Estimates for ideal, clean interfaces

[ML-estimated r2SCAN+rVV10] Fm-3m Pt(110) on P4/mmm K2PdCl4(001) (remark: this method failed a lab check: work of separation): ideal work of separation (W_sep) = 0.84 J m-2
[ML-estimated r2SCAN+rVV10] P6/mmm YSi2(10-11) on Pmmn RuB2(110): ideal work of separation (W_sep) = 2.43 J m-2
[ML-estimated r2SCAN+rVV10] CuMnAs(100) deposited on CaMg2As2(0001) (remark: this method failed a lab check: work of separation): ideal work of separation (W_sep) = 1.21 J m-2
[ML-estimated r2SCAN+rVV10] CuPd(110)/TiSi2(001) (C49 structure) stack (remark: this method has passed no lab check, and failed one on pairs that react): separation work = 3.7 J m-2
[ML-estimated r2SCAN+rVV10] Rb2O(111) deposited on Rb2HgO2(001): ideal work of separation (W_sep) = 0.35 J m-2
[ML-estimated r2SCAN+rVV10] InP(111)A deposited on cubic CuI(111)B: ideal work of separation (W_sep) = 1.03 J m-2
[ML-estimated r2SCAN+rVV10] ScSi(001) deposited on FeNi3(100): ideal work of separation (W_sep) = 3.86 J m-2
[ML-estimated r2SCAN+rVV10] Ni3P(100) deposited on NiB(010): ideal work of separation (W_sep) = 3.2 J m-2
[ML-estimated r2SCAN+rVV10] Ag(001) on YB2(10−11) (aluminium diboride structure) (remark: this method has passed no lab check, and failed one on pairs that react): separation work = 2.03 J m-2
[ML-estimated r2SCAN+rVV10] Co2Si(101) deposited on RbCaF3(100) (remark: this method failed a lab check: work of separation): ideal work of separation (W_sep) = 0.84 J m-2
[ML-estimated r2SCAN+rVV10] TaNi3(001) deposited on Ag(100): ideal work of separation (W_sep) = 2.74 J m-2
[ML-estimated r2SCAN+rVV10] In(110) deposited on AgAlTe2(110) (remark: this method failed a lab check: work of separation): ideal work of separation (W_sep) = 0.53 J m-2
[ML-estimated r2SCAN+rVV10] Fm-3m TbAs(100) on P63/mmc Ti3AlC2(0001): ideal work of separation (W_sep) = 2.53 J m-2
[ML-estimated r2SCAN+rVV10] MnSb(10-10) deposited on CaIn2P2(10-10) (remark: this method failed a lab check: work of separation): ideal work of separation (W_sep) = 0.85 J m-2
[ML-estimated r2SCAN+rVV10] P-62m Pt2Ge(10-11) on Fm-3m Rh(110): ideal work of separation (W_sep) = 3.81 J m-2
[ML-estimated r2SCAN+rVV10] SrCaGe(101) deposited on PtS(110): ideal work of separation (W_sep) = 2.59 J m-2